LuAu2GaSi (R3m) by ML-r2SCAN => shear wave velocity 1.57 km s⁻¹
CuIn2S4 (I-4) by ML-r2SCAN+rVV10 => shear wave velocity 1.79 km s⁻¹